# ML estimates for possibly hypothetical materials (not calculations)

O_i in N2O6Ra (Pa-3) was studied in ML-DD-RSH-CAM (remark: further charges may be stable), where its (+1/0) thermodynamic transition level above the valence band edge equals 3.34 eV.

CdSe4Y2 (110) (Fd-3m) (from the bulk band edges) was studied in ML-HSE06 hybrid DFT, where its ionization potential (IP) equals 6.12 eV.

Within ML-r2SCAN+rVV10, the (0001) surface of KSn6Te8 (P-3) is found to have a work function φ of 4.53 eV.

GeO29P6Ru2V9 (P-3) was studied in ML-r2SCAN+U, where its E_form equals -2.33 eV per atom.

Within ML-r2SCAN meta-GGA, Co3Mg2Si (P-62m) is found to have a bulk modulus of 119 GPa.

Within ML-r2SCAN meta-GGA, Ge in Cu at 500 K is found to have a free energy change per solute atom on segregation from the bulk to grain boundaries of -0.39 eV.

Within ML-r2SCAN meta-GGA, Ca3HNi3P5V (Pnma) is found to have a plasma energy of 1.96 eV.

Within ML-r2SCAN meta-GGA, Ca10Mg5I2O12F4 (Pnnm) is found to have an E_form of -3.14 eV per atom.